Surrogate-model predictions

At the ML-HSE06 level, the C_Zr-N_i complex in monoclinic ZrO2 shows a binding energy (Fermi level at the conduction band's bottom) of 0.09 eV.
According to estimated HSE06, I at a site normally held by O next to a single N interstitial in tetragonal GeO2 has a binding energy in the neutral charge state of 1.69 eV.